Properties predicted by machine learning for materials that may not exist (not simulated directly).

Within ML-r2SCAN and HSE06, Cr2MgRaO8 [Cc, #9] is found to have a low-frequency dielectric constant of 8.4.

Within ML-r2SCAN and r2SCAN+rVV10, Ag3Y3CsAs4Br7 [P21/m, #11] is found to have a low-frequency dielectric constant of 10.0.